Crystal	Space group	System	Method	Remark	Result
β-Al1.25Ga0.75O3/β-Al0.5Ga1.5O3 interface on β-Ga2O3(001)	-	-	an ML model of a dielectric-dependent hybrid with spin–orbit coupling	this method failed a lab check	valence-band offset (β-Al1.25Ga0.75O3 minus β-Al0.5Ga1.5O3) -0.20 eV
Sr8PbSn7O16	P1, triclinic	-	ML-r2SCANh	-	heat of formation -2.19 eV per atom
La2Sn8GeS16	P-1, triclinic	neutral S monovacancy, S-rich growth conditions	ML-r2SCAN+rVV10	-	formation enthalpy 1.22 eV
GaClO3	P-31m, trigonal	T/K = 300	ML-DFT (r2SCAN)	-	lattice thermal conductivity κl in the absence of isotopic disorder 6.7 W m-1 K-1